Estimated by a model fitted to DFT

{"formula": "beta-Si3N4", "sg": "P63/m", "case": "La substituting for Si paired with Sn substituting for Si", "xc": "ML-estimated HSE06", "pair binding energy for a Fermi level at mid-gap [eV]": -0.04}
{"formula": "HfO2", "case": "Pd interstitial carrying total charge +2, monoclinic", "xc": "estimated HSE06", "energy barrier for diffusion (excluding formation) [eV]": 3.78}